Crystal  Theory  Remark  Young's modulus [GPa]
a-SiO2-SrO (molar ratio 94:6)  ML-r2SCAN+rVV10  a learned potential made the glass  67
amorphous Fe58Hf20Si9W13  ML-r2SCAN meta-GGA  a learned potential made the glass; the modulus is about 15% above a fully relaxed glass's  141
amorphous Zn71W15S11Si3 oxide  ML-r2SCAN+rVV10  a learned potential made the glass  67
a-SnO2-In2O3-Al2O3-Ga2O3 (molar ratio 54:16.8:16.1:13.1)  ML-r2SCAN+rVV10  a learned potential made the glass  128
amorphous Ge75B25 oxide  ML-r2SCAN+rVV10  a learned potential made the glass  40
amorphous As18Ge25Se46Te11  ML-r2SCAN+rVV10  a learned potential made the glass  19
a-SiO2-Ta2O5-SrO (molar ratio 77.8:11.1:11.1)  ML-r2SCAN+rVV10  a learned potential made the glass  64
a-Se65Zr20Hf15  ML-r2SCAN+rVV10  a learned potential made the glass  50
amorphous Ga2O3-doped Y2O3 (9 mol% Ga2O3)  ML-r2SCAN+rVV10  a learned potential made the glass  112
Cu52Ta32Fe16 metallic glass  ML-r2SCAN meta-GGA  a learned potential made the glass; the modulus is about 15% above a fully relaxed glass's  120
a-B2O3-GeO2-SiO2-HfO2 (molar ratio 28.2:35.9:25.6:10.3)  ML-r2SCAN+rVV10  a learned potential made the glass  43
amorphous Co48Fe16B29C7  ML-r2SCAN meta-GGA  a learned potential made the glass; the modulus is about 15% above a fully relaxed glass's  208